Predictions of a model fitted to DFT for possibly hypothetical materials:

[ML-DFT (r2SCAN)] Sr10Ga6SiB2N2O21 (P4mm): intensity of the strongest IR band = 4686 km/mol
[ML-DFT (r2SCAN)] NaSr4GdO8 (C2): vl = 5.38 km s⁻¹